Estimated by a model fitted to DFT

At the surrogate r²SCAN+rVV10 level, Im-3m Nb(100) on Pnma SnS(100) (remark: this method failed a lab check: work of separation) shows a work of separation of 2.7 J/m².
At the surrogate r²SCAN+rVV10 level, the Cr(110)/Ca₂PI(101̄4) interface (remark: this method failed a lab check: work of separation) shows a work of separation of 1.6 J/m².
According to surrogate r²SCAN+rVV10, the Cu(111)/Ag₄SiO₄(101) interface (remark: this method failed a lab check: work of separation) has a work of separation of 1.9 J/m².
According to surrogate r²SCAN+rVV10, the Ru(101̄1)/Ta₅N₆(101̄0) interface has a work of separation of 5 J/m².
At the surrogate r²SCAN+rVV10 level, the Cu(110)/Cr₂O₃(101̄1) interface (remark: this method failed a lab check: work of separation) shows a work of separation of 1.9 J/m².
According to surrogate r²SCAN+rVV10, the Nb(100)/Li₃Sb(111) interface (remark: this method failed a lab check: work of separation) has a work of separation of 1.4 J/m².
According to surrogate r²SCAN+rVV10, the hexagonal Co(0001)/NiMnSb(100) interface has a work of separation of 3.6 J/m².
At the surrogate r²SCAN+rVV10 level, the Tc(101̄0)/RhTe(101̄0) interface shows a work of separation of 2.5 J/m².
According to surrogate r²SCAN+rVV10, the Re(0001)/CrBr₃(0001) interface (remark: this method failed a lab check: work of separation) has a work of separation of 0.5 J/m².
At the surrogate r²SCAN+rVV10 level, the TiGe₂(111)/Mo₃Si(100) interface shows a work of separation of 3.7 J/m².
At the surrogate r²SCAN+rVV10 level, Zn(0001) on NaF(001) (remark: this method failed a lab check: a work of adhesion's change between two substrates) shows a work of separation of 0.3 J/m².
According to surrogate r²SCAN+rVV10, the K₂Se₃(110)/SbI₃(0001) interface has a work of separation of 0.2 J/m².
According to surrogate r²SCAN+rVV10, the HfSi(001)/Mo(110) interface has a work of separation of 4 J/m².
At the surrogate r²SCAN+rVV10 level, the LuIr₂(100)/TaP(001) interface shows a work of separation of 4.6 J/m².
According to surrogate r²SCAN+rVV10, R-3m Bi(01-15) on Im-3m W(110) has a work of separation of 2.4 J/m².
According to surrogate r²SCAN+rVV10, the TiB₂(101̄2)/RuAl(100) interface has a work of separation of 6.6 J/m².
At the surrogate r²SCAN+rVV10 level, Ti(0001) on HfSi(111) (remark: this method has passed no lab check, and failed one on pairs that react) shows a work of separation of 4.1 J/m².
At the surrogate r²SCAN+rVV10 level, the orthorhombic CaSnO₃(001)/BaNiO₃(112̄0) interface shows a work of separation of 1 J/m².
According to surrogate r²SCAN+rVV10, the TiC(100)/HfH₂(112) interface has a work of separation of 2.5 J/m².
At the surrogate r²SCAN+rVV10 level, F-43m InAs(110) on R-3m CuCrO2(1-102) shows a work of separation of 1 J/m².
According to surrogate r²SCAN+rVV10, the cubic LaAlO₃(100)/AlP(100) interface has a work of separation of 2.1 J/m².
According to surrogate r²SCAN+rVV10, the ErMg(110)/BaSnO₃(100) interface (remark: this method failed a lab check: work of separation) has a work of separation of 3.4 J/m².
According to surrogate r²SCAN+rVV10, Be(0001) on C49-structured TiSi₂(010) (remark: this method has passed no lab check, and failed one on pairs that react) has a work of separation of 2.6 J/m².
At the surrogate r²SCAN+rVV10 level, Pmmn RuB2(110) on Pm-3m ErMg(100) shows a work of separation of 3.6 J/m².
According to surrogate r²SCAN+rVV10, the TaN(112̄0) (P6̄m2)/CaP(101̄0) interface (remark: this method failed a lab check: work of separation) has a work of separation of 2.3 J/m².
At the surrogate r²SCAN+rVV10 level, Fm-3m Al(100) on F-43m ZnTe(110) (remark: this method failed a lab check: work of separation) shows a work of separation of 0.5 J/m².
According to surrogate r²SCAN+rVV10, the Pt₂Si(101)/TiAlN₂(001) [rock salt (100)] interface has a work of separation of 2.6 J/m².
At the surrogate r²SCAN+rVV10 level, P63/mmc Hf(10-10) on I4/mmm ZrH2(101) shows a work of separation of 2.8 J/m².
According to surrogate r²SCAN+rVV10, Pt(111) on Si-ended W₅Si₃(110) (remark: this method has passed no lab check, and failed one on pairs that react) has a work of separation of 4.3 J/m².
At the surrogate r²SCAN+rVV10 level, the YSe(100)/CoAl₂O₄(100) interface (remark: this method failed a lab check: work of separation) shows a work of separation of 2.6 J/m².
According to surrogate r²SCAN+rVV10, the Co₂FeAl(100)/β-Co(110) interface has a work of separation of 4 J/m².
According to surrogate r²SCAN+rVV10, the AlB₂(101̄1)/VH₂(111) interface has a work of separation of 2.3 J/m².